Approximate values from a learned model for real and hypothetical materials (not first-principles results)

amorphous Al0.7Si0.3O1.65 on a Si substrate was studied in ML-r2SCAN with hybrid band edges (remark: a learned potential made the glass; this method failed a lab check), where its electron barrier equals 1.9 eV.

amorphous Si0.6Hf0.4O2 on an InAs substrate was studied in ML-r2SCAN with hybrid band edges (remark: a learned potential made the glass; this method failed a lab check), where its electron barrier equals 4.4 eV.

amorphous Hf0.7Sn0.3O1.71N0.19 on an InP substrate was studied in ML-r2SCAN with hybrid band edges (remark: a learned potential made the glass; this method failed a lab check), where its electron barrier equals 1.4 eV.

Within ML-r2SCAN with hybrid band edges, amorphous Ba0.8La0.2O1.1 on a 4H-SiC substrate (remark: a learned potential made the glass; this method failed a lab check) is found to have an electron barrier of -0.5 eV.

Within ML-r2SCAN with hybrid band edges, amorphous Si2Sc2O7 on GaN (remark: a learned potential made the glass; this method failed a lab check) is found to have an electron barrier of 3.0 eV.

Within ML-r2SCAN with hybrid band edges, amorphous Mg0.6Hf0.4O1.4 on 4H-SiC (remark: a learned potential made the glass; this method failed a lab check) is found to have an electron barrier of 0.5 eV.

Within ML-r2SCAN with hybrid band edges, amorphous Lu0.9P0.1O1.6 on a Ge7Sn substrate (remark: a learned potential made the glass; this method failed a lab check) is found to have an electron barrier of 3.3 eV.

amorphous Hf0.9La0.1O1.42N0.35 on a GaN substrate was studied in ML-r2SCAN with hybrid band edges (remark: a learned potential made the glass; this method failed a lab check), where its electron barrier equals 1.4 eV.